Pd2Sb3 (I4/mmm) by ML-r2SCAN meta-GGA → ε$_{2}$^inter(0.75 eV) 58
CaY$_{3}$CuO$_{8}$ (#149) by ML-r²SCAN+U → separation between the lowest conduction band and the next one of the same spin 0.11 eV
Pb(111) bonded to LaOCl(001) by ML-r²SCAN+rVV10 (remark: this method failed a lab check) → Young–Dupré contact angle 115 °
Na2Se2O5 (P21/m) by ML-r2SCAN meta-GGA → equivalent Debye temperature for the first phonon frequency moment 617 K
ordered Hf$_{0.5}$Ti$_{1.5}$Al (#12) by ML-r2SCAN meta-GGA → RMS Fermi velocity 1.78 ×10⁵ m/s
Ni2Ru2Ir5 (P-1) by ML-r2SCAN meta-GGA → ΔH$_{f}$ (incl. SOC) 0.02 eV/atom
NaCuHfS$_{3}$ (#63), S on the Hf site by ML-HSE06 hybrid DFT (remark: further charges may be stable) → trap depth E$_{c}$ − E$_{t}$ (0/1-) 0.95 eV
ZrPb2IBrF7 (R3m) by ML-r²SCAN+rVV10 shifted to the HSE06 gap → direct absorption onset at α = 10 μm⁻¹ 3.51 eV